## AcRuF7 in P21
ML-r2SCAN shifted to the HSE06 gap results
E_onset (direct absorption, α = 10/μm): 4.8 eV

## Na6MgCeO6 in P-31c
ML-r2SCAN shifted to the HSE06 gap results
E_onset (direct absorption, α = 10/μm): 4.6 eV

## C4H10CuP2O4 in C2/m
ML-r2SCAN+rVV10 shifted to the HSE06 gap results
E_onset (direct absorption, α = 10/μm): 5.3 eV

## Ba2GdSbO6 in R-3
ML-r2SCAN shifted to the HSE06 gap results
E_onset (direct absorption, α = 10/μm): 6.4 eV

## KSn2(AsS4)3 in C2/m
ML-r2SCAN shifted to the HSE06 gap results
E_onset (direct absorption, α = 10/μm): 3.2 eV

## Na6SbH3Cl2 in C2/m
ML-r2SCAN+rVV10 shifted to the HSE06 gap results
E_onset (direct absorption, α = 10/μm): 3.2 eV

## Hg2ScNbO6 in P2_1/c
ML-r2SCAN shifted to the HSE06 gap results
E_onset (direct absorption, α = 10/μm): 3.8 eV

## Si15H17N3O3S in P-1
ML-r2SCAN+rVV10 shifted to the HSE06 gap results
E_onset (direct absorption, α = 10/μm): 3.8 eV

## SnTeSe4 in C2/m
ML-r2SCAN+rVV10 shifted to the HSE06 gap results
E_onset (direct absorption, α = 10/μm): 1.6 eV

## Mn3V(PO4)4 in Pm
ML-r2SCAN+U shifted to the HSE06 gap results
E_onset (direct absorption, α = 10/μm): 2.4 eV

## SrGeN2 in C2/c
ML-r2SCAN shifted to the HSE06 gap results
E_onset (direct absorption, α = 10/μm): 4.5 eV

## Ca4TlGaB2Se5S5 in R-3
ML-r2SCAN shifted to the HSE06 gap results
E_onset (direct absorption, α = 10/μm): 2.6 eV

## Cs2AgCl3 in Pnma
ML-r2SCAN+rVV10 shifted to the HSE06 gap results
E_onset (direct absorption, α = 10/μm): 5.7 eV

## Ca2Mn4Tl2Ge4As4O31 in P-1
ML-r2SCAN+U shifted to the HSE06 gap results
E_onset (direct absorption, α = 10/μm): 3.9 eV

## Nd3Si2O6Cl5 in C2/m
ML-r2SCAN shifted to the HSE06 gap results
E_onset (direct absorption, α = 10/μm): 6.8 eV

## Si13H9BrN2I4 in P2_1
ML-r2SCAN+rVV10 shifted to the HSE06 gap results
E_onset (direct absorption, α = 10/μm): 2.9 eV